Crystal & Symmetry & Theory & F$_{vib}$(298 K) [meV/atom] \\
\hline
CaMo$_2$O$_6$ & P$\bar{3}$1m, no. 162 & ML-r²SCAN & 40 \\